Machine-learning estimates, not calculations

Within ML-estimated r2SCAN+rVV10, hexagonal Zr(0001) on top of palmierite-type Ba3V2O8(0001) (remark: this method failed a lab check: work of separation) is found to have a W_sep of 1.31 J/m2.

monoclinic Pd5B2(100) on top of CsCl-type TiTc(110) was studied in ML-estimated r2SCAN+rVV10, where its W_sep equals 4.13 J/m2.

Within ML-estimated r2SCAN+rVV10, tetragonal MoO2(100) on top of cubic FeCo(110) is found to have a W_sep of 2.24 J/m2.

Within ML-estimated r2SCAN+rVV10, cubic BaF2(110) on top of cubic MgSe2(100) is found to have a W_sep of 0.55 J/m2.

Within ML-estimated r2SCAN+rVV10, tetragonal Ba3In2O6(001) on top of tetragonal PrOCl(001) is found to have a W_sep of 0.5 J/m2.

hexagonal YGa2(0001) on top of rock-salt ThGe(100) was studied in ML-estimated r2SCAN+rVV10, where its W_sep equals 1.95 J/m2.

Within ML-estimated r2SCAN+rVV10, the Sc(0001)/CeO2(111) interface (remark: this method failed a lab check: a work of adhesion's change between two substrates) is found to have a W_sep of 3.46 J/m2.

Cmc21 Bi2GeO5(110) on Pnma CaZrO3(100) was studied in ML-estimated r2SCAN+rVV10, where its W_sep equals 1.62 J/m2.

Within ML-estimated r2SCAN+rVV10, cubic VN(100) on top of cubic BaMoO3(110) is found to have a W_sep of 1.23 J/m2.

Within ML-estimated r2SCAN+rVV10, α-Ti3SiC2(0001) on top of orthorhombic YGe(001) is found to have a W_sep of 2.64 J/m2.

Within ML-estimated r2SCAN+rVV10, cubic TmAu(100) on top of tetragonal Ba4As2O(001) (remark: this method failed a lab check: work of separation) is found to have a W_sep of 1.27 J/m2.

Within ML-estimated r2SCAN+rVV10, β-Co(100) on top of hexagonal K3P(0001) (remark: this method failed a lab check: work of separation) is found to have a W_sep of 0.53 J/m2.

Within ML-estimated r2SCAN+rVV10, face-centered cubic Al(111) on top of B2 HoHg(111) is found to have a W_sep of 2.08 J/m2.

orthorhombic SrCaGe(100) on top of tetragonal ScVO4(110) was studied in ML-estimated r2SCAN+rVV10, where its W_sep equals 0.91 J/m2.

Pm-3m CsPbCl3(100) on I4mm Pb2ZrTiO6(110) [perovskite (100)] was studied in ML-estimated r2SCAN+rVV10, where its W_sep equals 1.11 J/m2.

tetragonal BaTiO3(100) on top of tetragonal K2PdCl4(111) was studied in ML-estimated r2SCAN+rVV10, where its W_sep equals 0.37 J/m2.

TaN(10-10) (P-6m2) on top of cubic YPd3(111) was studied in ML-estimated r2SCAN+rVV10, where its W_sep equals 2.19 J/m2.

orthorhombic ZnCl2(100) on top of cubic BaF2(110) was studied in ML-estimated r2SCAN+rVV10, where its W_sep equals 0.67 J/m2.

Within ML-estimated r2SCAN+rVV10, rhombohedral MgPSe3(0001) on top of orthorhombic AlInN2(110) [wurtzite (10-10)] is found to have a W_sep of 0.51 J/m2.

tetragonal Mo5Si3(110) on top of cubic V3Sb(110) was studied in ML-estimated r2SCAN+rVV10, where its W_sep equals 5.39 J/m2.

RuAl(110) on ZrN(110) (rock salt structure) was studied in ML-estimated r2SCAN+rVV10 (remark: this method has passed no lab check, and failed one on pairs that react), where its W_sep equals 3.55 J/m2.

Within ML-estimated r2SCAN+rVV10, orthorhombic RuP2(010) on top of hexagonal CdSe(0001)A is found to have a W_sep of 0.96 J/m2.

Within ML-estimated r2SCAN+rVV10, cubic HfW2(100) on top of body-centered cubic Li(100) is found to have a W_sep of 2.39 J/m2.

monoclinic Co2Al9(101) on top of hexagonal Nb2AlC(0001) was studied in ML-estimated r2SCAN+rVV10, where its W_sep equals 4.43 J/m2.